Approximate values: calculated results with some random noise added.

For reference, the approximate HSE06 + spin-orbit coupling segregation energy from the bulk for substitutional Se on Si site 1 (1 Mo and 4 Si neighbors) in layer 1 of the a-Mo0.33Si0.67/Si interface (sample 1) is -1.66 eV.
The predicted segregation energy from the bulk for Ga for Si in plane 2 (site 1, with 2 Ge and 2 Si as neighbours) at a contact of amorphous Ti0.50(Si,Ge)0.50 on Si0.5Ge0.5, wide sample 7, using approximate r²SCAN (Ansatz, on VASP's structure), is -0.6 eV.
The segregation energy from the bulk obtained with approximate r²SCAN (VASP, relaxed) for Ga for Ge in the film (site 4, with 3 Ti, 2 Ge and 2 Si as neighbours) at a contact of amorphous Ti0.33(Si,Ge)0.67 on Si0.5Ge0.5, sample 3 is about -0.94 eV.
Result for B_Si at the a-Ti0.50Si0.50/Si contact (plane 3, site 2, 4 Si neighbours, sample 22), approximate HSE06 (VASP, unrelaxed, k points: 2) level, segregation energy from the bulk: -0.62 eV.
